Surrogate-model predictions

{"compound": "baddeleyite (ZrO2)", "system": "Fe at an interstitial site directly beside Si substituting for Zr", "method": "estimated HSE06", "equilibrium binding energy at the host's own trapped hole's level [eV]": 0.76}